Q: What does ML-DFT-r2SCAN give for BaIrCuGa₂ [P4/mmm, No. 123]?
A: The estimated bandgap is 0.0 eV.

Task: estimate the ML model of a dielectric-dependent hybrid with spin–orbit coupling result for Ba₀.₅Ca₀.₅Hf₀.₂₅Ti₀.₇₅O₃/Sr₀.₅Pb₀.₅Hf₀.₅Ge₀.₅O₃, strained to SrHf₀.₂₅Ti₀.₇₅O₃ (001) (remark: this method failed a lab check).
Answer: CBM of Sr₀.₅Pb₀.₅Hf₀.₅Ge₀.₅O₃ relative to Ba₀.₅Ca₀.₅Hf₀.₂₅Ti₀.₇₅O₃ 1.5 eV

Task: estimate the ML-DFT-r2SCAN result for Li₂CaS [I-4, No. 82].
Answer: bulk modulus K 29 GPa

Q: What does ML-DFT-r2SCAN give for a neutral silicon monovacancy (V_Si) in fluor-topaz (Al₂SiO₄F₂) (silicon chemical potential at its upper limit)?
A: The ΔE_f is 15.5 eV.

Q: What does ML-r²SCAN+rVV10 give for Cu₃Au(111) on a PbWO₄(101) (scheelite structure) substrate (remark: this method failed a lab check)?
A: The work of separation is 0.6 J m⁻².

Q: What does ML-DFT-HSE06 give for Mn₇V₂Ga₈Rh₉ [P-3m1, No. 164]?
A: The estimated bandgap is 0.0 eV.

Q: What does ML-DFT-r2SCAN give for CaLa17GaBi6O38 [P1] (at 300 K)?
A: The lattice thermal conductivity κ_pure of isotopically pure material is 1.9 W m⁻¹ K⁻¹.

Task: estimate the ML-r²SCAN+rVV10 with HSE06 band edges result for Fm-3m Ir(100) on I41/amd HfSiO4(110) (remark: this method failed a lab check).
Answer: Schottky barrier Φ_n 3.0 eV

Task: estimate the ML-DFT-r2SCAN result for amorphous Zr₆₀Ta₁₅B₂₅ alloy (at.%) (remark: a learned potential made the glass; the modulus is about 15% above a fully relaxed glass's).
Answer: Young's modulus of elasticity 107 GPa

Q: What does ML-DFT-r2SCAN give for Zr2MoGa [P4/mmm]?
A: The plasma frequency is 4.3 eV.

Task: estimate the ML-r²SCAN+rVV10 result for IrAl₃₁Bi₁₆Sb₁₆ [C2, No. 5].
Answer: estimated bandgap 0.5 eV

Q: What does ML-r²SCAN+rVV10 give for Rb2LiNbTe4 [Cc] (remark: without LO-TO splitting)?
A: The highest optical phonon frequency at Γ is 340 cm^-1.